an amorphous SiO2–HfO2 dielectric stack whose Sr–U–O interlayer contains 3.6×10¹⁴ cations per square centimetre (50% Sr and 50% U) was studied in ML-r²SCAN (remark: a learned potential made the glass; this method failed a lab check; the HfO2 is largely crystalline), where its Vth shift equals -0.48 V.
the ML PdSe2/IrO2(110) interface was studied in ML-r2SCAN+rVV10, where its unrelaxed separation energy per unit area equals 1.1 J m⁻².
amorphous Al0.8Dy0.2O1.5 on 4H-SiC was studied in ML-r2SCAN with hybrid band edges (remark: a learned potential made the glass; this method failed a lab check; 4f levels left out), where its conduction-edge offset (Al0.8Dy0.2O1.5 relative to 4H-SiC) equals 0.9 eV.
Within ML-GW (G₀W₀@r2SCAN), SrMo2O5(SeO3)2 in P-1 is found to have a predicted band gap of 4.7 eV.
Within ML-r²SCAN, the Ca2MnCo2 (013) surface in Immm is found to have a vacuum work function of 3.0 eV.
beryllium in tantalum at 600 K was studied in ML-r²SCAN, where its free energy of grain boundary segregation equals -1.8 eV.
Sb and Ag on each other's sites in AgGeSbSe3 in Cc (charge: 0) was studied in ML-r²SCAN, where its formation energy of a close antisite pair equals 0.8 eV.
CaPSn in Pnma was studied in ML-r2SCAN+rVV10, where its predicted band gap equals 0.0 eV.
A dilute Zn solute in W in Im-3m was studied in ML-r²SCAN, where its enthalpy of solution from the pure element equals 1.2 eV.
O on Bi's site in Cs3Bi2Br9 in P-3m1 was studied in ML-r2SCAN+rVV10 with HSE06 band edges (remark: further charges may be stable), where its (0/-) defect level above the top of the valence band equals 1.2 eV.
the Mn6FPd (221) surface in Cmmm was studied in ML-r²SCAN, where its vacuum work function equals 4.1 eV.
Within ML-r2SCAN+U, the (120) surface of KScCuIrO5 in Pna21 is found to have an ionization potential (IP) of 4.0 eV.